Machine-learning estimates, not calculations

Formula; Case; Method; Remark; Result
monoclinic HfO2; Cu on Hf's site next to Ta on Hf's site; estimated HSE06; shallow levels aren't counted; ε(0/-1) − E_V 1.73 eV
monoclinic ZrO2; Al substituting for Zr paired with substitutional Si on the O sublattice; estimated HSE06; shallow levels aren't counted; ε(+5/+3) − E_V 2.29 eV
c-In2O3; nearest-neighbor pair of P at an O site and F replacing an O atom; ML-HSE06; shallow levels aren't counted; transition level above valence band (+6/+4) 1.09 eV
zinc-blende BN; F on N's site next to interstitial Li; estimated HSE06; shallow levels aren't counted; +2/+1 level, VBM-referenced 2.46 eV